Output of a DFT surrogate for known or invented materials:

Compound  Symmetry  System  Theory  Remark  Result
ReMg4  I4/m  Mg–Re exchange defect, charge: 0  ML-DFT-r2SCAN  -  total energy change on exchanging the positions of two nearby atoms 1.73 eV
Ba3CaGa3Ni4Au2  C2  -  ML-DFT-r2SCAN  -  ΔE_f -0.43 eV per atom
monolayer SnS2 on Co(0001)  -  -  ML-r²SCAN+rVV10 with HSE06 band edges  this method failed a lab check  Φ_Bn 0.40 eV
Ti3Mg on amorphous HfSiO4  -  -  ML-DFT-r2SCAN  a learned potential made the glass; this method failed a lab check  effective work function of the metal on the dielectric 3.74 eV